Estimated by a model fitted to DFT

{"compound": "molybdenum (100)/LaMg2 (100) stack", "method": "ML-r2SCAN+rVV10", "work of separation W_sep [J m-2]": 3}
{"compound": "bismuth tantalate (010)/niobium pentoxide (100) stack", "method": "ML-r2SCAN+rVV10", "work of separation W_sep [J m-2]": 0.4}
{"compound": "R-3m HgIn(01-12) on Pm-3m TbMg(100)", "method": "ML-r2SCAN+rVV10", "work of separation W_sep [J m-2]": 2.4}
{"compound": "NdGa2 (10-12)/thallium chloride (100) stack", "method": "ML-r2SCAN+rVV10", "remark": "this method failed a lab check: work of separation", "work of separation W_sep [J m-2]": 1.1}
{"compound": "SRO (100)/lanthanum oxyfluoride (100) stack", "method": "ML-r2SCAN+rVV10", "remark": "this method failed a lab check: work of separation", "work of separation W_sep [J m-2]": 1.9}
{"compound": "PtSb (10-10)/NbIr3 (100) stack", "method": "ML-r2SCAN+rVV10", "work of separation W_sep [J m-2]": 3.1}
{"compound": "LiPd (0001)/Pd3Sn (111) stack", "method": "ML-r2SCAN+rVV10", "work of separation W_sep [J m-2]": 2.8}
{"compound": "ζ-Fe2N-type dimolybdenum carbide (111) with a vanadium (110) overlayer", "method": "ML-r2SCAN+rVV10", "remark": "this method has passed no lab check, and failed one on pairs that react", "work of separation W_sep [J m-2]": 4.7}
{"compound": "Ba3As2O8 (01-12)/RbO (011) stack", "method": "ML-r2SCAN+rVV10", "work of separation W_sep [J m-2]": 0.6}
{"compound": "NbPd3 (101)/indium bismuthide (001) stack", "method": "ML-r2SCAN+rVV10", "work of separation W_sep [J m-2]": 2.5}
{"compound": "palladium (111)/titanium(III) oxide (01-12) stack", "method": "ML-r2SCAN+rVV10", "work of separation W_sep [J m-2]": 2.8}
{"compound": "scandium nitride (100)/K2MgH4 (001) stack", "method": "ML-r2SCAN+rVV10", "work of separation W_sep [J m-2]": 0.4}
{"compound": "calcium (111)/palladium monogermanide (101) stack", "method": "ML-r2SCAN+rVV10", "work of separation W_sep [J m-2]": 2.4}
{"compound": "P213 PdGa(100) on R3m Ga3PO7(11-20)", "method": "ML-r2SCAN+rVV10", "remark": "this method failed a lab check: work of separation", "work of separation W_sep [J m-2]": 1.9}
{"compound": "nickel monoboride (111)/diplatinum silicide (101) stack", "method": "ML-r2SCAN+rVV10", "work of separation W_sep [J m-2]": 2.6}
{"compound": "TaIr3 (100)/aluminum (111) stack", "method": "ML-r2SCAN+rVV10", "work of separation W_sep [J m-2]": 5.6}